Surrogate-model predictions for real and hypothetical materials (not first-principles results).

With an ML model of a learned potential, we obtain for amorphous Ge₂₉Si₁₄Te₂₀Se₃₇ a mass density (ρ) of 4.31 g/cm³.
With an ML model of a learned potential, we obtain for amorphous (Y₂O₃)₀.₃₆₁(SrO)₀.₆₃₉ a mass density (ρ) of 4.48 g/cm³.
With an ML model of a learned potential, we obtain for amorphous (Y₂O₃)₀.₃₂₅(SiO₂)₀.₄₉(MgO)₀.₁₈₅ a mass density (ρ) of 4.02 g/cm³.
Calculations on amorphous Si₀.₆₃Y₀.₂₇Ti₀.₁O₁.₀₇₃N₀.₅₂₈ with an ML model of a learned potential yield a mass density (ρ) of 3.51 g/cm³.
With an ML model of a learned potential, we obtain for amorphous As₂₂Sb₇₈ a mass density (ρ) of 5.74 g/cm³.
Calculations on amorphous Ge₄As₂₀Se₇₆ with an ML model of a learned potential yield a mass density (ρ) of 4.15 g/cm³.
With an ML model of a learned potential, we obtain for amorphous Si₀.₈₅Al₀.₁₅O₁.₃₅₃N₀.₃₈₂ a mass density (ρ) of 2.50 g/cm³.
With an ML model of a learned potential, we obtain for amorphous Ge₃₃Sb₁₃Se₁₈S₃₆ a mass density (ρ) of 4.00 g/cm³.
With an ML model of a learned potential, we obtain for amorphous Si₀.₅La₀.₅O₁.₂₅₁N₀.₃₃₃ a mass density (ρ) of 4.78 g/cm³.
With an ML model of a learned potential, we obtain for non-crystalline silicon yttrium aluminum oxynitride (Y/(Si+Y+Al) = 0.14, Al/(Si+Y+Al) = 0.09, N/(N+O) = 0.11) a mass density (ρ) of 2.77 g/cm³.
Calculations on amorphous Si64La20Y16 oxynitride with 40% N with an ML model of a learned potential yield a mass density (ρ) of 4.07 g/cm³.
Calculations on amorphous Ge21S51Se28 with an ML model of a learned potential yield a mass density (ρ) of 2.88 g/cm³.